Machine-learning estimates, not calculations

| Compound | Space group | Case | Theory | Remark | Result |
|---|---|---|---|---|---|
| monoclinic HfO<sub>2</sub> | P2<sub>1</sub>/c, No. 14 | complex of F on the O site and Li at an interstitial site | ML-predicted HSE06 | - | binding energy (positive if they attract) (F_O(-1) + Li_i(-1) → F_O–Li_i(-2)) 0.57 eV |
| ordered Hf<sub>0.5</sub>Zr<sub>0.5</sub>O<sub>2</sub> | Pc, No. 7 | complex of Ti on the Hf site and Co at an interstitial site, ordered alloy structure | ML-predicted HSE06 | - | binding energy (positive if they attract) (Ti_Hf(0) + Co_i(+3) → Ti_Hf–Co_i(+3)) 0.57 eV |
| alpha-quartz SiO<sub>2</sub> | - | complex of Al on the Si site and Zn on the Si site | estimated HSE06 | shallow levels aren't counted | transition level above valence band (0/-1) 1.7 eV |
| InGaZnO4 | P2/m | Al on In's site next to a vacancy of In, an ordered alloy | ML-predicted HSE06 | shallow levels aren't counted | transition level above valence band (0/-2) 1.38 eV |
| wurtzite GaN | P6<sub>3</sub>mc, No. 186 | complex of Fe on the Ga site and the Ga self-interstitial | ML-HSE06 | - | binding energy (positive if they attract) (between neutral defects) 2.39 eV |
| beta-Ga<sub>2</sub>O<sub>3</sub> | C2/m, No. 12 | complex of Be on the Ga site and Cl at an interstitial site | surrogate HSE06 | - | binding energy (positive if they attract) (Fermi level at the conduction band's bottom) 0.29 eV |
| rutile SnO<sub>2</sub> | - | complex of C on the O site and Ga on the Sn site | ML-HSE06 | shallow levels aren't counted | transition level below conduction band (+3/+1) 0.79 eV |
| 3C-SiC | - | complex of Be on the Si site and Cl at an interstitial site | ML-predicted HSE06 | - | binding energy (positive if they attract) (Be_Si(-1) + Cl_i(+1) → Be_Si–Cl_i(0)) 2.32 eV |